None of the values below was calculated or measured; each is a machine-learned estimate of what the named method would yield. Some random noise has been added.

When the Al-on-Hf substitution and one N atom in place of a host O atom on neighbouring sites in monoclinic HfO2 is treated with ML-HSE06, the neutral complex binding energy is 1.1 eV.
The ML-HSE06 data give the binding energy (energy released when two neutral defects form a neutral pair) for a single Nb interstitial and an interstitial Al atom on neighbouring sites in zinc-blende ZnTe as 1.5 eV.
The predicted pair binding energy for Si substituting for O and F occupying one O site side by side in LaAlO3 (remark: all defects neutral), using ML-HSE06, is about 2.9 eV.
The ML-HSE06 functional places the defect-pair binding energy for interstitial Cl and a single Mn interstitial on neighbouring sites in zinc-blende ZnTe (remark: all defects neutral) at about 1.95 eV.
Density functional theory with ML-HSE06 puts the pairwise binding energy for the nearest-neighbour pair of a single Si vacancy and substitutional Au on the Hf site in hafnon, HfSiO4 (remark: all defects neutral) at 1.3 eV.
